Machine-learning estimates

1. Pt (111) coating on KCl (001): ML-r²SCAN+rVV10 with HSE06 band edges n-SBH 3.73 eV
2. Pt (001) coating on CaZrO3 (001): ML-r²SCAN+rVV10 with HSE06 band edges n-SBH 2.63 eV
3. Tl (0001) coating on LaInO3 (001): ML-r²SCAN+rVV10 with HSE06 band edges n-SBH 1.49 eV
4. Tl (0001) coating on layered boron nitride-structured BN (0001): ML-r²SCAN+rVV10 with HSE06 band edges n-SBH 2.32 eV
5. Pd (001) coating on Nb2O5 (111): ML-r²SCAN+rVV10 with HSE06 band edges n-SBH 0.92 eV
6. In(101) on SnO2(110) (rutile structure): ML-r²SCAN+rVV10 with HSE06 band edges n-SBH -0.49 eV
7. K (110) coating on Sn-terminated SrSnO3 (010): ML-r²SCAN+rVV10 with HSE06 band edges n-SBH -0.17 eV
8. Pt(111) on BaO-ended BaTiO3(001) (cubic perovskite structure): ML-r²SCAN+rVV10 with HSE06 band edges n-SBH 2.60 eV
9. Tl(0001) on Al2O3(01−12) (corundum structure): ML-r²SCAN+rVV10 with HSE06 band edges n-SBH 3.73 eV
10. CuZn(110) on WO3(−101) (monoclinic tungsten trioxide structure): ML-r²SCAN+rVV10 with HSE06 band edges n-SBH 0.02 eV
11. Pb (111) coating on BeAl2O4 (101): ML-r²SCAN+rVV10 with HSE06 band edges n-SBH 4.52 eV
12. Cr(110) on GeO2(100) (rutile structure): ML-r²SCAN+rVV10 with HSE06 band edges n-SBH 0.19 eV
13. Nb (110) coating on ScPO4 (100): ML-r²SCAN+rVV10 with HSE06 band edges n-SBH 1.81 eV
14. Ir(001) on PbF2(110) (fluorite structure): ML-r²SCAN+rVV10 with HSE06 band edges n-SBH 2.92 eV
15. Cr (110) coating on NaTaO3 (120): ML-r²SCAN+rVV10 with HSE06 band edges n-SBH 0.00 eV
16. Ag (001) coating on layered boron nitride-structured BN (0001): ML-r²SCAN+rVV10 with HSE06 band edges n-SBH 2.68 eV